Within ML-r2SCAN with hybrid band edges, a-Al$_{0.5}$Ge$_{0.5}$O$_{1.5}$N$_{0.17}$/single-layer MoS$_{2}$ (remark: a learned potential made the glass; this method failed a lab check) is found to have an electron injection barrier of 1.08 eV.